Surrogate-model predictions

* monoclinic HfO2, Ag_Hf-Li_i complex: ML-HSE06 (remark: shallow levels aren't counted) +1/0 level relative to the VBM 0.54 eV
* θ-Al2O3 [C2/m], Mo on Al's site next to Ti on Al's site: surrogate HSE06 (remark: shallow levels aren't counted) position of the +2/+1 level above the VBM 3.03 eV